Formula, Functional, Remark, Young–Dupré contact angle [deg]
interface between Pt(001) and KBr(001), ML-r2SCAN+rVV10, this method failed a lab check, 138
interface between Cd(0001) and PtCoO2(01−12), ML-r2SCAN+rVV10, this method failed a lab check, 0